ML estimates for known or invented materials (not first-principles results):

[ML-r²SCAN+rVV10] film of Fd-3m LaMg2(111) on P3121 BiPO4(10-10) (remark: this method failed a lab check): separation work = 2.7 J m⁻²
[ML-r²SCAN with hybrid band edges] La0.8Al0.2O1.5/Ga2AsSb (remark: a learned potential made the glass; this method failed a lab check): conduction band offset (La0.8Al0.2O1.5 relative to Ga2AsSb) = 2.6 eV
[ML-r2SCAN] Nb4N2P(130) slab (space group Cmcm): specific surface energy = 1.4 J m⁻²
[ML-r²SCAN+rVV10] PdCu2Bi (space group P1): plasma frequency ω_p = 4.1 eV
[ML-r2SCAN] Ti12IrAl3 (space group Pmmm): predicted band gap E_g = 0.0 eV
[ML-r²SCAN with hybrid band edges] ZrxSi1−xO2 (x = 0.9)/Ge (remark: a learned potential made the glass; this method failed a lab check): conduction band offset (Zr0.9Si0.1O2 relative to Ge) = 2.3 eV
[ML-r²SCAN+rVV10] Tl3Ba2USe6 (space group C2/m) (remark: without LO-TO splitting): highest Γ-point phonon frequency = 189 cm⁻¹
[ML-r2SCAN] Y3Bi3As2O12 (space group P1): electronic part of the relative permittivity at the r²SCAN level = 4.7
[ML-r²SCAN+rVV10] HfGeO4(001)–AgMg(110) interface (remark: this method failed a lab check): ideal work of separation (W_sep) = 1.2 J m⁻²
[ML-r²SCAN+rVV10] LaPSe2S2 (space group I-4m2), 300 K: lattice thermal conductivity κ_pure of isotopically pure material = 2.3 W m-1 K-1
[ML-HSE06 + spin-orbit coupling] GaSb/HgxCd1−xTe (x = 0.625), strained to InP (001) (remark: this method failed a lab check): ΔE_c (Hg0.625Cd0.375Te relative to GaSb) = -0.8 eV
[ML-HSE06] RbNp(SO4)2 (space group P21/c): ion-clamped dielectric constant = 2.6
[ML-r2SCAN] YCuAg(010) slab (space group C2/m): WF = 3.7 eV
[ML-r²SCAN+rVV10 with HSE06 band edges] Pm-3m YZn(100) on P-3m1 SnS2(0001) (remark: this method failed a lab check): n-type SBH = 0.4 eV
[ML-HSE06 + spin-orbit coupling] InxGa1−xAs (x = 0.9375)/In0.5Al0.5As0.75Sb0.25, strained to In0.1875Al0.8125As (001) (remark: this method failed a lab check): ΔE_v (In0.9375Ga0.0625As relative to In0.5Al0.5As0.75Sb0.25) = 0.0 eV
[ML-r²SCAN with HSE06 band edges] Ag2MgSnS4 (space group I-4), nitrogen-on-sulfur substitution (remark: further charges may be stable): acceptor ionization energy (0/-) = 0.8 eV
[ML-r²SCAN and r²SCAN+rVV10] BaInGaTeSe3 (space group P1): ion-clamped dielectric constant = 6.3
[ML-r2SCAN] La4Sb (space group I4/m): plasma frequency ω_p = 2.9 eV
[ML-r²SCAN+rVV10] RbUTeSe (space group R3m): predicted band gap E_g = 0.2 eV
[ML-r2SCAN] Na2Y2S3O14 (space group P63/m): effective mass of electrons = 4 mₑ
[ML-HSE06] Gd3Ti2Ge4N11 (space group P4bm): E_form = -0.9 eV/atom
[ML-r2SCAN] MgHfN2(110) slab (space group Pna21): ionisation energy = 3.9 eV
[ML-r2SCAN] V3OsN (space group Pm-3m): incompressibility = 284 GPa
[ML-r²SCAN with HSE06 band edges] Ca3Al2As4 (space group C2/c), lithium-on-calcium substitution (remark: further charges may be stable): acceptor ionization energy (0/-) = 0.0 eV